Estimated by a model fitted to DFT

ML-HSE06 run on Ge-I, Sn on the Ge sublattice next to C at an interstitial site finished: fixed-charge binding energy (q = +1) = 0.22 eV